Within ML-r2SCAN+rVV10 with HSE06 band edges, 1L h-BN in contact with Sb (01-12) (remark: this method failed a lab check) is found to have an electron barrier of 3.00 eV.
1L MoSSe (S side down) in contact with Cd (0001) was studied in ML-r2SCAN+rVV10 with HSE06 band edges (remark: this method failed a lab check), where its electron barrier equals 0.17 eV.
1L PbI2 in contact with VSe2 was studied in ML-r2SCAN+rVV10 with HSE06 band edges (remark: this method failed a lab check), where its electron barrier equals 0.95 eV.
Within ML-r2SCAN+rVV10 with HSE06 band edges, 1L SnSe in contact with Ni (100) (remark: this method failed a lab check) is found to have an electron barrier of 0.52 eV.
Within ML-r2SCAN+rVV10 with HSE06 band edges, monolayer WSe2 on IrTe2 (remark: this method failed a lab check) is found to have an electron barrier of 1.24 eV.
Within ML-r2SCAN+rVV10 with HSE06 band edges, 1L Bi2Se3 in contact with TiTe2 (remark: this method failed a lab check) is found to have an electron barrier of -0.37 eV.
monolayer Bi2Te3 on Co(10-10) was studied in ML-r2SCAN+rVV10 with HSE06 band edges (remark: this method failed a lab check), where its electron barrier equals -0.70 eV.
1L SnSe2 in contact with Al (111) was studied in ML-r2SCAN+rVV10 with HSE06 band edges (remark: this method failed a lab check), where its electron barrier equals 0.43 eV.